Ni3PtZn4 [Pmmm], (010) surface by ML-PBEsol → surface energy 1.84 J/m²
Zr-terminated CaZrO3(010) (orthorhombic perovskite type) with a K(110) overlayer by ML-r²SCAN+rVV10 with HSE06 band edges → n-type Schottky barrier 0.71 eV
Y51Ti49 glass by ML-r2SCAN (remark: a learned potential made the glass; the modulus is about 15% above a fully relaxed glass's) → modulus of elasticity in tension 47.0 GPa
Sr4NaF10 (strontium sodium fluoride) [R-3m] by ML-r2SCAN → predicted band gap 0.00 eV
SiLiF6 [R-3m] by ML-r2SCAN → formation enthalpy -2.97 eV per atom
RaIn4S7 (radium indium sulfide) [Pc] by ML-r²SCAN and r²SCAN+rVV10 → static dielectric constant ε0 13.1
Zn5InOF7 [R-3c], In vacancy by ML-HSE06 (remark: further charges may be stable) → acceptor ionization energy (0/-) 0.94 eV
Ni2O(CN2) [R-3m], nitrogen antisite on the oxygen site (N_{O}) by ML-HSE06 (remark: further charges may be stable) → acceptor ionization energy (0/-) 0.83 eV